Approximate values from a learned model:

Q: What does ML-r²SCAN+rVV10 give for kesterite-type Cu$_{2}$ZnGeTe$_{4}$(001) deposited on orthorhombic Na$_{3}$AgO$_{2}$(001) (remark: this method failed a lab check)?
A: The work of separation per unit area is 1.0 J/m^2.

Q: What does ML-r²SCAN+rVV10 give for the 1L GaS/Fe(110) interface?
A: The unrelaxed work of separation W$_{sep}$ is 1.1 J/m^2.

Task: estimate the ML-r²SCAN result for Zr3Rh2Mn4 (P-6).
Answer: bulk modulus B$_{0}$ 112 GPa

Q: What does ML-r²SCAN give for IrFe$_{2}$Zr$_{2}$Mg$_{2}$Y$_{6}$ (P6$_{3}$/m)?
A: The orientation-averaged linear expansion coefficient α(300 K) is 10 ×10⁻⁶ K⁻¹.